Surrogate-model predictions

Formula & Method & Remark & Result \\
\hline
L12 NbIr$_{3}$(111) on top of cubic GaP(110) & surrogate r2SCAN+rVV10 & this method failed a lab check: work of separation & work of separation (WoS) 2.79 J m-2 \\
P21/c Pt5Se4(001) on P-4m2 InGaSb2(112) [zincblende (110)] & surrogate r2SCAN+rVV10 & this method failed a lab check: work of separation & work of separation (WoS) 0.96 J m-2 \\
Ta$_{2}$Si(112) with an AgMg(110) overlayer & surrogate r2SCAN+rVV10 & this method has passed no lab check, and failed one on pairs that react & interfacial cleavage energy 2.34 J m-2 \\
cubic ThN(100) on top of monoclinic TaAs$_{2}$(20$\bar{1}$) & surrogate r2SCAN+rVV10 & - & work of separation (WoS) 2.37 J m-2 \\
Li$_{2}$CO$_{3}$(001) with a Ca(001) overlayer & surrogate r2SCAN+rVV10 & this method failed a lab check: a work of adhesion's change between two substrates & interfacial cleavage energy 0.62 J m-2 \\
antiperovskite Ti$_{3}$InN(100) on top of CsCl-type NdCd(100) & surrogate r2SCAN+rVV10 & - & work of separation (WoS) 2.42 J m-2 \\
tetragonal CdSiAs$_{2}$(101) on top of tetragonal CuInSe$_{2}$(101) & surrogate r2SCAN+rVV10 & - & work of separation (WoS) 0.54 J m-2 \\
orthorhombic FeP$_{2}$(101) on top of cubic BP(100) & surrogate r2SCAN+rVV10 & - & work of separation (WoS) 2.63 J m-2 \\
Pm-3m Ti3AlC(100) on Fm-3m KCl(100) & surrogate r2SCAN+rVV10 & this method failed a lab check: work of separation & work of separation (WoS) 0.42 J m-2 \\
hexagonal perovskite Ba$_{5}$Nb$_{4}$O$_{15}$(0001) on top of cubic GeTe(100) & surrogate r2SCAN+rVV10 & - & work of separation (WoS) 0.37 J m-2 \\
orthorhombic PtGe(011) on top of orthorhombic NbB(111) & surrogate r2SCAN+rVV10 & - & work of separation (WoS) 2.96 J m-2 \\
I-42d CuInS2(110) on R-3m Sr3V2O8(01-12) & surrogate r2SCAN+rVV10 & - & work of separation (WoS) 1 J m-2 \\
orthorhombic SrCO$_{3}$(101) on top of c-BN(100) & surrogate r2SCAN+rVV10 & - & work of separation (WoS) 1.38 J m-2 \\
K-ended KMgF$_{3}$(001) with an Al(001) overlayer & surrogate r2SCAN+rVV10 & this method failed a lab check: a work of adhesion's change between two substrates & interfacial cleavage energy 0.25 J m-2 \\
cubic ScPt(110) on top of hexagonal Hf$_{5}$Si$_{3}$(10$\bar{1}$0) & surrogate r2SCAN+rVV10 & - & work of separation (WoS) 3.57 J m-2 \\
fcc Cu(111) on top of cubic LaTe(100) & surrogate r2SCAN+rVV10 & - & work of separation (WoS) 1.62 J m-2 \\
cubic ZrN(100) on top of TiSi$_{2}$(111) [Fddd] & surrogate r2SCAN+rVV10 & - & work of separation (WoS) 1.75 J m-2 \\
Pnma YF3(101) on R-3m MgAl2Se4(0001) & surrogate r2SCAN+rVV10 & - & work of separation (WoS) 0.26 J m-2 \\
Li(110) on Al-ended AlB2(0001) (aluminium diboride structure) & surrogate r2SCAN+rVV10 & this method has passed no lab check, and failed one on pairs that react & interfacial cleavage energy 1.55 J m-2 \\
orthorhombic HfSi(110) on top of rhombohedral Ti$_{5}$Al$_{2}$C$_{3}$(0001) & surrogate r2SCAN+rVV10 & - & work of separation (WoS) 3.51 J m-2 \\
cubic ZnGa$_{2}$O$_{4}$(100) on top of cubic BaZrO$_{3}$(100) & surrogate r2SCAN+rVV10 & - & work of separation (WoS) 1.87 J m-2 \\
rhombohedral LaCuO$_{3}$(11$\bar{2}$0) on top of tetragonal TiAl(001) & surrogate r2SCAN+rVV10 & - & work of separation (WoS) 6.64 J m-2 \\
orthorhombic Pt$_{3}$Ge$_{2}$(101) on top of tetragonal SrMoO$_{4}$(112) & surrogate r2SCAN+rVV10 & this method failed a lab check: work of separation & work of separation (WoS) 0.62 J m-2 \\
CsCl-type YbIn(110) on top of orthorhombic Ca$_{2}$Ge(011) & surrogate r2SCAN+rVV10 & this method failed a lab check: work of separation & work of separation (WoS) 1.35 J m-2 \\
P63/mmc Tl(0001) on P-3m1 Sc2C(0001) & surrogate r2SCAN+rVV10 & - & work of separation (WoS) 1.96 J m-2 \\
rhombohedral HgIn(01$\bar{1}$2) on top of orthorhombic IrSi(011) & surrogate r2SCAN+rVV10 & - & work of separation (WoS) 1.8 J m-2 \\
P-62m Pt2Ge(10-11) on P213 PtAl(100) & surrogate r2SCAN+rVV10 & - & work of separation (WoS) 2.83 J m-2 \\
orthorhombic Ir$_{2}$Si(010) on top of hexagonal MgTe(11$\bar{2}$0) & surrogate r2SCAN+rVV10 & this method failed a lab check: work of separation & work of separation (WoS) 1.38 J m-2 \\
cubic AlAs(100) on top of tetragonal ZnGeAs$_{2}$(100) & surrogate r2SCAN+rVV10 & - & work of separation (WoS) 2.57 J m-2 \\
tetragonal Sn(100) on top of fcc Ni(100) & surrogate r2SCAN+rVV10 & - & work of separation (WoS) 3.18 J m-2 \\
tetragonal CdGeAs$_{2}$(101) on top of cubic KCl(110) & surrogate r2SCAN+rVV10 & - & work of separation (WoS) 0.39 J m-2 \\
monoclinic ZnV$_{2}$O$_{6}$(001) on top of orthorhombic AlTaO$_{4}$(010) & surrogate r2SCAN+rVV10 & - & work of separation (WoS) 1.62 J m-2 \\